Estimates for ideal, clean interfaces

Crystal, Theory, Remark, Ideal work of separation [J/m²]
TiSi2(001) (Fddd) deposited on Nb3Te(111) (Pm-3n), estimated r2SCAN+rVV10, -, 3.65
Cu3Au(110) (Pm-3m) deposited on TiO2(110) (P42/mnm), estimated r2SCAN+rVV10, this method failed a lab check: work of separation, 1.06
Al(100) (Fm-3m) deposited on NiB(010) (Cmcm), estimated r2SCAN+rVV10, -, 2.59
La(001) on ZnO(10−10) (wurtzite structure), estimated r2SCAN+rVV10, this method failed a lab check: a work of adhesion's change between two substrates, 1.86
Rh2P(111) (Fm-3m) deposited on Al4CO4(110) (Cmc21), estimated r2SCAN+rVV10, this method failed a lab check: work of separation, 0.85
P63/mmc Zn(10-10) on Pmc21 AlGaN2(100) [wurtzite (11-20)], estimated r2SCAN+rVV10, this method failed a lab check: work of separation, 1.39
LuPd(111) (Pm-3m) deposited on SrBi2O4(100) (C2/m), estimated r2SCAN+rVV10, this method failed a lab check: work of separation, 1.05
F-43m InSb(110) on Cmc21 BaMgF4(010), estimated r2SCAN+rVV10, -, 0.21